A fitted model's guesses (not first-principles results):

Crystal & Space group & Theory & Remark & Result \\
\hline
monoclinic ordered Al₀.₇₅Ga₀.₂₅N & C2/c & ML-DFT-r2SCAN & - & formation energy per atom -1.3 eV per atom \\
ScTeS glass (atomic ratio Sc:Te:S = 33:29:38) & - & ML-r2SCAN+rVV10 & a learned potential made the glass & formation energy -1.2 eV per atom \\
monoclinic YHfO(AsO₄) & C2/c & ML-DFT-HSE06 & - & estimated band gap 4.5 eV \\
Sr8Te8Se7SO8 & P31 & ML-r2SCAN+rVV10 & - & Tr(κL)/3 of the isotopically pure material at 300 K (BTE, r2SCAN functional) 0.8 W/mK \\
interface between Y₃Si₅ and CdZnTe₂(110) & - & ML-r2SCAN with HSE06 band edges & this method failed a lab check & Schottky barrier to the conduction band 0.4 eV \\
tetragonal BaRuSn₄ & I4/mcm & ML-DFT-r2SCAN & - & bare plasma frequency ωpl 2.0 eV \\
GaGeAsTe glass (atomic ratio Ga:Ge:As:Te = 4:7:41:48) & - & an ML model of a learned potential & - & mass density ρm 5.2 g/cm3 \\
orthorhombic Rb₃Mg₃SbAs₂ & Cmme & ML-r2SCAN+rVV10 & - & elastic shear modulus 17 GPa \\